ML-r2SCAN predicts that Sr at infinite dilution in cobalt [P4_132, #213] has an enthalpy of solution from the pure element of 4.15 eV. ML-r2SCAN gives Ba at infinite dilution in manganese [Im-3m, #229] an enthalpy of solution from the pure element of 4.47 eV. ML-r2SCAN gives Si at infinite dilution in fcc rhodium an enthalpy of solution from the pure element of -1.57 eV. ML-r2SCAN predicts that Zn at infinite dilution in zirconium [P6_3/mmc, #194] has an enthalpy of solution from the pure element of -0.14 eV. ML-r2SCAN gives a dilute Ru solute in Ni [Fm-3m] an enthalpy of solution from the pure element of 0.54 eV. ML-r2SCAN gives S at infinite dilution in tin [I4_1/amd, #141] an enthalpy of solution from the pure element of 0.02 eV. ML-r2SCAN gives a dilute Hf solute in Re [P63/mmc] an enthalpy of solution from the pure element of 0.28 eV. ML-r2SCAN gives a dilute Al solute in Fe [Im-3m] an enthalpy of solution from the pure element of -0.73 eV. ML-r2SCAN predicts that a dilute Y solute in Cr [Fm-3m] has an enthalpy of solution from the pure element of 3.20 eV. ML-r2SCAN predicts that a dilute Ge solute in Ti [P63/mmc] has an enthalpy of solution from the pure element of -1.35 eV. ML-r²SCAN+rVV10 predicts that a dilute Ir solute in Ge [P63/mmc] has an enthalpy of solution from the pure element of 0.55 eV. ML-r2SCAN gives a dilute Cu solute in Ta [P6/mmm] an enthalpy of solution from the pure element of 0.53 eV. ML-r2SCAN predicts that Pt at infinite dilution in aluminum [P6_3/mmc, #194] has an enthalpy of solution from the pure element of -2.08 eV. ML-r2SCAN gives Sr at infinite dilution in alpha-tungsten an enthalpy of solution from the pure element of 6.27 eV. ML-r2SCAN gives Co at infinite dilution in tellurium [Pm-3n, #223] an enthalpy of solution from the pure element of 0.19 eV. ML-r2SCAN gives Ag at infinite dilution in palladium [Im-3m, #229] an enthalpy of solution from the pure element of 0.01 eV.